Properties predicted by machine learning for known or invented materials

Calculations on Ta9Nb6Ir6Pt4 (space group R-3m) with ML-DFT-r2SCAN yield an imaginary relative permittivity (2nk) at 633 nm of 32.
With ML-DFT-r2SCAN, we obtain for OsPt2Zn (space group Cmmm) an imaginary relative permittivity (2nk) at 633 nm of 27.
Calculations on LaCo2Ni3 (space group P6/mmm) with ML-DFT-r2SCAN yield an imaginary relative permittivity (2nk) at 633 nm of 25.
Calculations on TiW3Fe4 (space group P4/mmm) with ML-DFT-r2SCAN yield an imaginary relative permittivity (2nk) at 633 nm of 25.
With ML-DFT-r2SCAN, we obtain for Ti4GaB2Al (space group P-6m2) an imaginary relative permittivity (2nk) at 633 nm of 16.
With ML-DFT-r2SCAN, we obtain for Ti8Co2Ni3Pt3 (space group P4/mmm) an imaginary relative permittivity (2nk) at 633 nm of 16.
With ML-DFT-r2SCAN, we obtain for Mg4NiCu (space group P4/mcc) an imaginary relative permittivity (2nk) at 633 nm of 16.
Calculations on Pt3In (space group Pmmn) with ML-DFT-r2SCAN yield an imaginary relative permittivity (2nk) at 633 nm of 24.
With ML-DFT-r2SCAN, we obtain for Cu9Mg2Al (space group P4/mmm) an imaginary relative permittivity (2nk) at 633 nm of 3.
Calculations on LaYCa2 (space group Fm-3m) with ML-DFT-r2SCAN yield an imaginary relative permittivity (2nk) at 633 nm of 12.
With ML-DFT-r2SCAN, we obtain for Mg15Sc5Al6AgI4 (space group P4/mmm) an imaginary relative permittivity (2nk) at 633 nm of 23.
Calculations on Ba2Ag3Sb4Se3 (space group P-6m2) with ML-r2SCAN+rVV10 yield an imaginary relative permittivity (2nk) at 633 nm of 11.
With ML-DFT-r2SCAN, we obtain for Sc4CoPt3 (space group Pmmm) an imaginary relative permittivity (2nk) at 633 nm of 12.
Calculations on MoFe4Rh (space group F-43m) with ML-DFT-r2SCAN yield an imaginary relative permittivity (2nk) at 633 nm of 35.
Calculations on Ba2PtNi6Sn (space group C2/m) with ML-DFT-r2SCAN yield an imaginary relative permittivity (2nk) at 633 nm of 19.
With ML-DFT-r2SCAN, we obtain for RhIrPt2 (space group P4mm) an imaginary relative permittivity (2nk) at 633 nm of 29.